Surrogate-model predictions

Formula & Method & Remark & Result \\
\hline
P-3m1 Sb2Te (0001)/P6/mmm BaAg5 (10-10) stack & ML-r2SCAN+rVV10 & - & work of separation (WoS) 1.2 J m⁻² \\
P63/m Nb3Te4 (10-10)/P63/mmc Ti (10-11) stack & ML-r2SCAN+rVV10 & - & work of separation (WoS) 2.5 J m⁻² \\
Fm-3m Au (111)/Pnnm RuP2 (010) stack & ML-r2SCAN+rVV10 & this method failed a lab check: work of separation & work of separation (WoS) 2.1 J m⁻² \\
I-42d AgInSe2(101) on R-3m CuInO2(01-12) & ML-r2SCAN+rVV10 & - & work of separation (WoS) 0.7 J m⁻² \\
La (001) in contact with Ta-ended TaN (10−11) (tungsten carbide structure) & ML-r2SCAN+rVV10 & this method has passed no lab check, and failed one on pairs that react & interfacial cleavage energy 2.8 J m⁻² \\
Fm-3m Co2FeAl(110) on I4/mmm Hf3Te2(001) & ML-r2SCAN+rVV10 & - & work of separation (WoS) 0.9 J m⁻² \\
Cmmm Ta5B6 (010)/F-43m ScAuSn (100) stack & ML-r2SCAN+rVV10 & this method failed a lab check: work of separation & work of separation (WoS) 3 J m⁻² \\
Fm-3m Cu (111)/Im-3m Cs (110) stack & ML-r2SCAN+rVV10 & - & work of separation (WoS) 1 J m⁻² \\
I4/mmm In (101)/P-3m1 MgCl2 (0001) stack & ML-r2SCAN+rVV10 & this method failed a lab check: work of separation & work of separation (WoS) 0.2 J m⁻² \\
I4/mmm In (001)/P-1 Fe3Al2Si3 (001) stack & ML-r2SCAN+rVV10 & this method failed a lab check: work of separation & work of separation (WoS) 2.3 J m⁻² \\
Pd (001) in contact with LiCl (110) (rock salt type) & ML-r2SCAN+rVV10 & this method failed a lab check: a work of adhesion's change between two substrates & interfacial cleavage energy 0.8 J m⁻² \\
NiAl (110) in contact with ZnF2 (110) (rutile type) & ML-r2SCAN+rVV10 & this method failed a lab check: a work of adhesion's change between two substrates & interfacial cleavage energy 0.8 J m⁻² \\
Fm-3m ScSe (100)/Pm-3m KMgF3 (110) stack & ML-r2SCAN+rVV10 & this method failed a lab check: work of separation & work of separation (WoS) 0.9 J m⁻² \\
Pnnm In4Te3 (010)/I-42d AgInTe2 (110) stack & ML-r2SCAN+rVV10 & - & work of separation (WoS) 0.3 J m⁻² \\
Fm-3m Ni(111) on Pnma Nb2C(100) & ML-r2SCAN+rVV10 & - & work of separation (WoS) 3.6 J m⁻² \\
Cmcm YSi (010)/Fm-3m Al (100) stack & ML-r2SCAN+rVV10 & - & work of separation (WoS) 1.8 J m⁻² \\